Formula  Space group  Case  Method  Remark  Result
CaZrO3(001) (orthorhombic perovskite structure)/CuZn(110) interface  -  -  ML-r2SCAN+rVV10  this method failed a lab check  work of separation 1.0 J/m²
a-Si0.66Y0.25Al0.09O1.22N0.407  -  -  ML-r²SCAN  a learned potential made the glass  formation energy -2.6 eV/atom
LuTa3O9(10-1) surface  P2_1/m  from the bulk band edges  ML-r²SCAN  -  ionization energy 6.9 eV
SiGe (Ge fraction 0.40625)/Si heterostructure on a (001) InP substrate  -  -  ML-HSE06 + spin-orbit coupling  this method failed a lab check  hole barrier from the first layer into the second 0.2 eV
Pt6BBi2  C2/m  -  ML-r²SCAN  -  formation energy -0.2 eV per atom
ScIr2 on GaP(110)  -  -  ML-r²SCAN  -  interface energy 0.3 J/m²
monolayer MoTe2 on AuIn2(111)  -  -  ML-r2SCAN+rVV10  -  unrelaxed work of separation 0.5 J/m²
HfAl5  P6_322  single Al ↔ Hf site swap, charge: 0  ML-r²SCAN  -  energy to exchange two nearby atoms 1.8 eV
V3B2 on GaSb(001)  -  -  ML-r²SCAN  -  interface energy 1.6 J/m²
HfNi2Si2/Ge(001) interface  -  -  ML-r2SCAN with HSE06 band edges  this method failed a lab check  electron barrier 0.6 eV
amorphous 85.3ZnO·5.3P2O5·9.5MgO  -  -  ML-r2SCAN+rVV10  a learned potential made the glass  Young's modulus 87 GPa
GdLu5Al9H3O21  Pnma  -  ML-r²SCAN  -  electronic permittivity 3.7